According to ML-r2SCAN with HSE06 band edges, a vanadium-for-Ca substitution in Ca₃AlN₃ in P2₁/c (under the most favorable growth conditions for the defect) (remark: further charges may be stable) has a formation energy with Fermi level in mid gap of 2.03 eV.

At the ML-r2SCAN with HSE06 band edges level, Ge_O in alpha-magnesium sulphate (under the most favorable growth conditions for the defect) (remark: further charges may be stable) shows a formation energy with Fermi level in mid gap of 5.50 eV.

At the ML-r2SCAN with HSE06 band edges level, V_Sr in Sr₃ZrSi₂O₉ in P2₁/c (under the most favorable growth conditions for the defect) (remark: further charges may be stable) shows a formation energy with Fermi level in mid gap of 0.35 eV.

According to ML-r2SCAN+rVV10 with HSE06 band edges, F on Se's site in InSbSe in Pm (in the growth that favours it most) (remark: further charges may be stable) has a formation energy with Fermi level in mid gap of 1.33 eV.

According to ML-r2SCAN with HSE06 band edges, antisite Zn on the B sublattice in ZnB2O4 in P4_2/mbc, #135 (in the growth that favours it most) (remark: further charges may be stable) has a formation energy with Fermi level in mid gap of 1.16 eV.

According to an ML model of the study of a defect (r2SCAN, against HSE06's band edges), Hᵢ in sinoite (disilicon dinitride oxide) (remark: further charges may be stable) has a defect's formation energy in mid-gap, under the growth that favours it of 2.11 eV.

At the ML-r2SCAN with HSE06 band edges level, Ba on O's site in Ba4Ni3O10 in Cmce (in the growth that favours it most) (remark: further charges may be stable) shows a formation energy with Fermi level in mid gap of 5.38 eV.

According to ML-r2SCAN with HSE06 band edges, N_O in Ca₃Cd₂O₅ in C2/m (under the most favorable growth conditions for the defect) (remark: further charges may be stable) has a formation energy with Fermi level in mid gap of 3.37 eV.

At the ML-r2SCAN with HSE06 band edges level, S on F's site in Ba2Y(CO3)2F3 in Pbcn (in the growth that favours it most) (remark: further charges may be stable) shows a formation energy with Fermi level in mid gap of 1.49 eV.

According to ML-r2SCAN with HSE06 band edges, Mg on Li's site in Li3BN2 in P21/c (in the growth that favours it most) (remark: further charges may be stable) has a formation energy with Fermi level in mid gap of 0.23 eV.

At the ML-r2SCAN with HSE06 band edges level, F_O in YZnSbO in P4/nmm (under the most favorable growth conditions for the defect) (remark: further charges may be stable) shows a formation energy with Fermi level in mid gap of 0.63 eV.

At the ML-r2SCAN+rVV10 with HSE06 band edges level, interstitial H in Ga2Te5 in Cmc21 (in the growth that favours it most) (remark: further charges may be stable) shows a formation energy with Fermi level in mid gap of 1.42 eV.